Estimates from a network trained on simulations for materials that may not exist (not calculations):

At the ML-r2SCAN level, monoclinic NbLaO4 (100) (P21/c) shows a surface energy of 0.77 J/m². According to ML-r2SCAN, rhombohedral CaZr2Si6Ir5 (10-11) (R3m) has a surface energy of 1.63 J/m².